Estimated by a model fitted to DFT

Formula & Space group & System & Functional & Remark & Result \\
\hline
alpha-quartz SiO2 & P3221 & interstitial Cr with an interstitial Fe atom as its nearest neighbour & ML-predicted HSE06 & - & neutral binding energy 0.77 eV \\
monoclinic HfO2 & P21/c & In on Hf's site next to a vacancy of Hf & ML-predicted HSE06 & shallow levels aren't counted & E_C − ε(-3/-5) 3.25 eV \\
4H-SiC & - & complex of P replacing a Si atom and S replacing a Si atom & surrogate HSE06 & - & binding energy (positive if they attract) (P_Si(+1) + S_Si(+1) → P_Si–S_Si(+2)) -0.28 eV \\
zinc-blende GaAs & - & nearest-neighbor pair of interstitial N and Mg in place of one Ga atom & ML-estimated HSE06 & - & binding energy (positive if they attract) (Mg_Ga(-1) + N_i(+1) → Mg_Ga–N_i(0)) 0.79 eV \\
NiSi2 & - & Zn_Si with a neighbouring V_Si, fluorite-type & estimated r2SCAN & - & activation energy for migration 1.79 eV \\
hexagonal La2O3 & P-3m1 & interstitial Na beside a Mn_i interstitial & ML-estimated HSE06 & shallow levels aren't counted & distance of the 0/-2 level below the conduction band 0.09 eV \\
α-Al2O3 & - & interstitial Li next to interstitial O & estimated HSE06 & - & binding energy (positive if they attract) (Li_i(+1) + O_i(-2) → Li_i–O_i(-1)) 1.45 eV \\
InP & F-43m & interstitial C atoms in the +4 charge state, zinc-blende & ML-estimated r2SCAN & - & migration barrier 1.77 eV \\
wurtzite ZnO & P63mc & Ga_Zn-N_i complex & ML-predicted HSE06 & - & fixed-charge binding energy for Ga_Zn(+1) + N_i(-1) → Ga_Zn–N_i(0) 0.88 eV \\
Si-I & - & Al_Si substitution paired with Au on the Si site & ML-HSE06 & - & binding energy with pair and constituents neutral 1.33 eV \\
β-Ga2O3 & - & Ta on Ga's site next to interstitial Li & ML-estimated HSE06 & - & stabilization energy of the pair in Ta_Ga(+2) + Li_i(+1) → Ta_Ga–Li_i(+3) -0.7 eV \\
monoclinic ZrO2 & - & Ca on Zr's site next to In on Zr's site & surrogate HSE06 & - & neutral complex dissociation energy 0.82 eV \\
Ge-I & - & single Zn atom replacing Ge and substitutional Cr on the Ge site side by side & estimated HSE06 & - & binding energy (positive if they attract) (Fermi level at mid-gap) 0.07 eV \\
wurtzite GaN & P63mc & Ti on Ga's site next to interstitial O & surrogate HSE06 & shallow levels aren't counted & +1/-1 ionization level above the VBM 2.1 eV \\
TiC & Fm-3m & P_Ti with a neighbouring V_Ti, rock-salt & estimated r2SCAN & - & migration energy 4.89 eV \\
HfZrO4 & Pc & Mn_Zr-Te_O complex, an ordered alloy & ML-HSE06 & - & binding energy for E_F pinned at the host's own trapped hole's level 0.65 eV \\
B1 MgO & - & complex formed by Be replacing Mg and vanadium at an interstitial site & ML-estimated HSE06 & - & binding energy (positive if they attract) (Be_Mg(0) + vanadium_i(0) → Be_Mg–vanadium_i(0)) 1.57 eV \\